# ML estimates

When AsSe$_{2}$ in C2 is calculated with ML-r2SCAN+D4, the formation energy is -0.09 eV per atom.
When Ba15AgCu8W8O48 in Pmm2 is calculated with ML-r2SCAN+U, the formation energy is -2.43 eV per atom.